These calculated values have been blurred a little, so none is exact.

The approximate r2SCAN data give the activation energy of diffusion for Ge migration by the vacancy mechanism in Ir (Fm-3m, fcc, on Ir's site, paired with a vacancy of Ir) as 3.6 eV.
According to approximate r2SCAN, the activation energy of diffusion for Mg migration by the vacancy mechanism in Au (Fm-3m, fcc, on Au's site, paired with a vacancy of Au) equals about 0.87 eV.
Within approximate r2SCAN, the activation energy of diffusion for Mo migration by the vacancy mechanism in Ta (Im-3m, bcc, on Ta's site, paired with a vacancy of Ta) comes to 4.6 eV.
Turning to vacancy-mediated Si diffusion on the Co sublattice in hcp cobalt (P63/mmc), the approximate r2SCAN activation energy of diffusion amounts to 2.96 eV.
Turning to Ru migration by the vacancy mechanism in Rh (Fm-3m, fcc, on Rh's site, paired with a vacancy of Rh), the approximate r2SCAN activation energy of diffusion amounts to 4.07 eV.
For vacancy-mediated Si diffusion on the W sublattice in tungsten, approximate r2SCAN gives the activation energy of diffusion as 5.03 eV.
Property: activation energy of diffusion; system: vacancy-mediated Al diffusion on the Ta sublattice in bcc tantalum (Im-3m); approximate r2SCAN value: 3.43 eV.
Entry for vacancy-mediated Cr diffusion on the Ta sublattice in bcc tantalum (Im-3m): approximate r2SCAN activation energy of diffusion = about 3.71 eV.
If you need the activation energy of diffusion for Al migration by the vacancy mechanism in W (Im-3m, bcc, on W's site, paired with a vacancy of W), approximate r2SCAN gives 5.6 eV.
For In migration by the vacancy mechanism in Ta (Im-3m, bcc, on Ta's site, paired with a vacancy of Ta), the activation energy of diffusion expected from approximate r2SCAN is about 4.32 eV.
We consider vacancy-mediated Mo diffusion on the Rh sublattice in rhodium, for which the approximate r2SCAN activation energy of diffusion is about 3.4 eV.
The activation energy of diffusion for vacancy-mediated Ta diffusion on the Au sublattice in gold, according to approximate r2SCAN, is 2.0 eV.
In the approximate r2SCAN description of Ag migration by the vacancy mechanism in Co (P63/mmc, hcp, on Co's site, paired with a vacancy of Co), the activation energy of diffusion is about 2.70 eV.
Question: For vacancy-mediated Ga diffusion on the Nb sublattice in niobium, what is the activation energy of diffusion in approximate r2SCAN? Answer: about 3.16 eV.
Applied to vacancy-mediated vanadium diffusion on the Ti sublattice in hcp titanium (P63/mmc) (remark: The search reached its limit of time before it had tried every likely hop, so a lower path is likelier than usual), approximate r2SCAN gives the activation energy of diffusion as about 3.01 eV.
